Approximate values from a learned model (not first-principles results)

the cadmium tin fluoride CdSnF₆ [R3̄, No. 148] (T/K = 300) was studied in ML-r2SCAN, where its isotopically pure lattice thermal conductivity equals 2.19 W/(m·K).